{"formula": "triclinic AsLaP2", "sg": "P-1, no. 2", "case": "evaluated at temperature T = 300 K", "xc": "ML-r²SCAN", "percentage contribution of four-phonon processes to the scattering of heat-carrying phonons": 5.0}
{"formula": "K4TiTe4", "sg": "I-42m", "case": "at 300 K", "xc": "ML-r²SCAN+rVV10", "percentage contribution of four-phonon processes to the scattering of heat-carrying phonons": 17}
{"formula": "triclinic Li2O7Ti3", "sg": "P-1, no. 2", "case": "evaluated at temperature T = 300 K", "xc": "ML-r²SCAN", "percentage contribution of four-phonon processes to the scattering of heat-carrying phonons": 10}
{"formula": "orthorhombic B3BaNaO6", "sg": "C222_1, no. 20", "case": "evaluated at temperature T = 300 K", "xc": "ML-r²SCAN+U", "percentage contribution of four-phonon processes to the scattering of heat-carrying phonons": 31}
{"formula": "orthorhombic Mn4Mo3O13Zn2", "sg": "Pmmn, no. 59", "case": "evaluated at temperature T = 300 K", "xc": "ML-r²SCAN+U", "percentage contribution of four-phonon processes to the scattering of heat-carrying phonons": 9}
{"formula": "monoclinic As3Be2Ge2P", "sg": "C2, no. 5", "case": "evaluated at temperature T = 300 K", "xc": "ML-r²SCAN", "percentage contribution of four-phonon processes to the scattering of heat-carrying phonons": 5.3}
{"formula": "cubic In3SbSe3", "sg": "P2_13, no. 198", "case": "evaluated at temperature T = 300 K", "xc": "ML-r²SCAN+rVV10", "percentage contribution of four-phonon processes to the scattering of heat-carrying phonons": 13}
{"formula": "monoclinic CoO6TeTi", "sg": "C2/c, no. 15", "case": "evaluated at temperature T = 300 K", "xc": "ML-r²SCAN+U", "percentage contribution of four-phonon processes to the scattering of heat-carrying phonons": 5.3}
{"formula": "NbON", "sg": "P21/c", "case": "at 300 K", "xc": "ML-r²SCAN", "percentage contribution of four-phonon processes to the scattering of heat-carrying phonons": 2.1}
{"formula": "K2TiOS2", "sg": "P21/c", "case": "at 300 K", "xc": "ML-r²SCAN", "percentage contribution of four-phonon processes to the scattering of heat-carrying phonons": 18}
{"formula": "monoclinic AgAsO2", "sg": "P2/c, no. 13", "case": "evaluated at temperature T = 300 K", "xc": "ML-r²SCAN+U", "percentage contribution of four-phonon processes to the scattering of heat-carrying phonons": 20}
{"formula": "CuVAsO6", "sg": "P-3m1", "case": "at 300 K", "xc": "ML-r²SCAN+U", "percentage contribution of four-phonon processes to the scattering of heat-carrying phonons": 10}
{"formula": "FeHf6Cl14", "sg": "Cmce", "case": "at 300 K", "xc": "ML-r²SCAN+rVV10", "percentage contribution of four-phonon processes to the scattering of heat-carrying phonons": 8}
{"formula": "tetragonal BaN4SrTi2", "sg": "P4mm, no. 99", "case": "evaluated at temperature T = 300 K", "xc": "ML-r²SCAN", "percentage contribution of four-phonon processes to the scattering of heat-carrying phonons": 7}
{"formula": "orthorhombic BaO12Sn2Sr3Ti2", "sg": "Pmn2_1, no. 31", "case": "evaluated at temperature T = 300 K", "xc": "ML-r²SCAN", "percentage contribution of four-phonon processes to the scattering of heat-carrying phonons": 13}
{"formula": "monoclinic Hg2S3", "sg": "C2/m, no. 12", "case": "evaluated at temperature T = 300 K", "xc": "ML-r²SCAN+rVV10", "percentage contribution of four-phonon processes to the scattering of heat-carrying phonons": 24}
{"formula": "rhombohedral NaS2Sc", "sg": "R-3m, no. 166", "case": "evaluated at temperature T = 300 K", "xc": "ML-r²SCAN", "percentage contribution of four-phonon processes to the scattering of heat-carrying phonons": 12}
{"formula": "monoclinic BeCdHgS4Zn", "sg": "P2_1/c, no. 14", "case": "evaluated at temperature T = 300 K", "xc": "ML-r²SCAN", "percentage contribution of four-phonon processes to the scattering of heat-carrying phonons": 20}
{"formula": "Mg2PtVO6", "sg": "P1", "case": "at 300 K", "xc": "ML-r²SCAN+U", "percentage contribution of four-phonon processes to the scattering of heat-carrying phonons": 3.1}
{"formula": "monoclinic K2Se22Zn21", "sg": "Pm, no. 6", "case": "evaluated at temperature T = 300 K", "xc": "ML-r²SCAN+rVV10", "percentage contribution of four-phonon processes to the scattering of heat-carrying phonons": 18}
{"formula": "trigonal HfO6SrW", "sg": "P-31c, no. 163", "case": "evaluated at temperature T = 300 K", "xc": "ML-r²SCAN", "percentage contribution of four-phonon processes to the scattering of heat-carrying phonons": 7}
{"formula": "rhombohedral Cd5S4Se", "sg": "R3m, no. 160", "case": "evaluated at temperature T = 300 K", "xc": "ML-r²SCAN", "percentage contribution of four-phonon processes to the scattering of heat-carrying phonons": 37}
{"formula": "monoclinic S2SeW2", "sg": "Cc, no. 9", "case": "evaluated at temperature T = 300 K", "xc": "ML-r²SCAN+rVV10", "percentage contribution of four-phonon processes to the scattering of heat-carrying phonons": 2.0}